Properties predicted by machine learning for possibly hypothetical materials (not simulated directly).

When amorphous Ge40Si15Sb8Se37 (at.%) is calculated with ML-r²SCAN+D3 (remark: a learned potential made the glass), the predicted electronic gap not counting tail states is 1.35 eV.